Surrogate-model predictions

We ran surrogate HSE06 on the first-neighbour pair formed by one Sb atom in place of a host C atom and Sn on the C sublattice in 4H-SiC (P63mc) and found that its binding energy in the neutral charge state is -0.4 eV.

We ran ML-predicted HSE06 on tungsten on the hafnium site next to tungsten substituting for hafnium in monoclinic HfO2 (P21/c) and found that its binding energy of the pair in charge state +4 is -0.59 eV.